Surrogate-model predictions

Task: estimate the estimated HSE06 result for a complex of a F atom occupying an O site and an extra, interstitial Cl atom in fluorite CeO2.
Answer: binding energy with pair and constituents neutral 1.3 eV

Task: estimate the surrogate HSE06 result for the Mo_B-P_N complex in bulk hexagonal BN.
Answer: reaction energy gain for Mo_B(+2) + P_N(+1) → Mo_B–P_N(+3) 1.41 eV

Task: estimate the ML-predicted HSE06 result for the V_Si-H_i complex in Si2N2O [Cmc21].
Answer: binding energy (attraction positive) for v_Si(0) + H_i(+1) → v_Si–H_i(+1) 2.05 eV

Task: estimate the surrogate HSE06 result for Ti in place of one Si atom paired with a Cr interstitial in β-Si3N4.
Answer: binding energy (Fermi level at the valence band's top) 0.36 eV

Q: What does ML-predicted HSE06 give for the Li_Ga-V_Sb pair in zinc-blende GaSb?
A: The reaction energy gain for Li_Ga(-2) + v_Sb(+1) + 2 h⁺ → Li_Ga–v_Sb(+1) is 1.11 eV.

Q: What does ML-HSE06 give for the F_O-F_i pair in beta-Ga2O3?
A: The binding energy (positive if they attract) (Fermi level at the host's own trapped hole's level) is -0.02 eV.

Q: What does ML-HSE06 give for a Li interstitial beside a C interstitial in monoclinic ZrO2?
A: The stabilization energy of the pair in C_i(-2) + Li_i(+1) → C_i–Li_i(-1) is 0.94 eV.

Task: estimate the estimated HSE06 result for As on In's site next to W on In's site in c-In2O3.
Answer: neutral complex dissociation energy 0.66 eV

Q: What does estimated HSE06 give for As at an Y site next to Zn replacing an Y atom in C-type Y2O3?
A: The complex binding energy for total charge +1 is 1.11 eV.

Q: What does ML-HSE06 give for a hydrogen interstitial beside zirconium in place of one tin atom in α-SnO [P4/nmm]?
A: The fixed-charge binding energy (q = +1) is 0.14 eV.

Q: What does estimated HSE give for a pair made of vanadium replacing C and F replacing C in 4H-SiC?
A: The binding energy (positive if they attract) (F_C(+1) + vanadium_C(-1) → F_C–vanadium_C(0)) is 1.7 eV.

Q: What does estimated HSE06 give for the 1NN complex of substitutional S on the O site with La at a site normally held by Sr in tetragonal SrTiO3?
A: The energy released by the reaction La_Sr(+1) + S_O(+6) → La_Sr–S_O(+7) is -0.27 eV.

Task: estimate the ML-estimated HSE06 result for a complex of Se on the O sublattice and La substituting for Al at nearest-neighbour separation in alpha-Al2O3 [R-3c].
Answer: association energy for La_Al(0) + Se_O(+2) → La_Al–Se_O(+2) 1.27 eV

Task: estimate the ML-estimated HSE06 result for a nearest-neighbor pair of a Cr_i interstitial and an Y atom occupying a Sn site in rutile SnO2.
Answer: neutral complex dissociation energy 2.91 eV

Q: What does ML-HSE06 give for Sn at a site normally held by Ge adjacent to interstitial Fe in Ge-I?
A: The binding energy, neutral complex from neutral partners is 0 eV.

Task: estimate the ML-HSE06 result for nitrogen at a selenium site next to scandium on the tungsten site in bulk 2H-WSe2.
Answer: binding energy (attraction positive) for N_Se(-1) + Sc_W(-2) → N_Se–Sc_W(-3) -0.61 eV

Task: estimate the surrogate HSE06 result for Re on Ga's site next to Re on Ga's site in wurtzite GaN.
Answer: defect-pair binding energy for Re_Ga(+1) + Re_Ga(+2) → Re_Ga–Re_Ga(+3) -0.51 eV

Task: estimate the surrogate HSE06 result for the Al_Si-Cl_i complex in silicon.
Answer: binding energy for E_F pinned at the conduction band's bottom 0.93 eV

Q: What does ML-HSE06 give for the 1NN complex of one Al atom in place of a host Si atom with the V_Si defect in α-quartz SiO2?
A: The neutral binding energy is 1.82 eV.

Q: What does estimated HSE06 give for the Ni interstitial and Ba substituting for Mg on neighbouring sites in rock-salt MgO?
A: The equilibrium binding energy at mid-gap is 0.13 eV.

Q: What does estimated HSE06 give for Ga on Zn's site next to Sn on Zn's site in wurtzite ZnO?
A: The binding energy for Ga_Zn(+1) + Sn_Zn(+1) + e⁻ → Ga_Zn–Sn_Zn(+1) is -0.05 eV.

Task: estimate the ML-estimated HSE06 result for one Pt atom in place of a host Ge atom adjacent to the O interstitial in SiGe, ordered as zinc blende (the real alloy is random).
Answer: binding energy for all-neutral constituents 0.58 eV

Task: estimate the surrogate HSE06 result for a nearest-neighbor pair of tin at an aluminum site and a Ca_Al substitution in 2H-AlN.
Answer: pair binding energy at total charge -2 -0.23 eV

Q: What does surrogate HSE06 give for the Al_Zr-Be_Zr pair in Hf0.5Zr0.5O2 in hafnia's polar orthorhombic form, with Hf and Zr in alternate (001) planes?
A: The binding energy of the complex formed via Al_Zr(-1) + Be_Zr(0) → Al_Zr–Be_Zr(-1) is 1.16 eV.

Task: estimate the ML-estimated HSE06 result for substitutional Sc on the Ge site immediately neighbouring a single Sn atom replacing Ge in rutile GeO2 [P42/mnm].
Answer: neutral binding energy 0.06 eV

Task: estimate the ML-HSE06 result for the As_In-Sr_In pair in zinc-blende InP.
Answer: neutral complex dissociation energy 1.53 eV

Task: estimate the surrogate HSE06 result for O on As's site next to Y on B's site in cubic BAs.
Answer: complex binding energy with E_F at the conduction band's bottom 2.05 eV

Q: What does estimated HSE06 give for Mg on W's site next to interstitial Cu in 2H-WS2?
A: The binding energy for Mg_W(-3) + Cu_i(+1) → Mg_W–Cu_i(-2) is 1.85 eV.

Task: estimate the ML-HSE06 result for a nearest-neighbor pair of a beryllium atom at an interstitial site and an Ag_Zn substitution in zinc-blende ZnS.
Answer: binding energy (attraction positive) for Ag_Zn(-1) + Be_i(0) → Ag_Zn–Be_i(-1) 0.41 eV

Task: estimate the ML-estimated HSE06 result for interstitial C next to interstitial Cu in baddeleyite-type HfO2.
Answer: association energy for C_i(+4) + Cu_i(+1) → C_i–Cu_i(+5) -0.34 eV

Q: What does ML-HSE06 give for Mn on Al's site next to interstitial H in zinc-blende AlAs?
A: The binding energy with pair and constituents neutral is 1.58 eV.

Q: What does ML-predicted HSE06 give for a nearest-neighbor pair of a Zr_Ga substitution and substitutional S on the As sublattice in zinc-blende GaAs?
A: The binding energy (positive if they attract) (S_As(+1) + Zr_Ga(+1) + 2 e⁻ → S_As–Zr_Ga(0)) is 0.33 eV.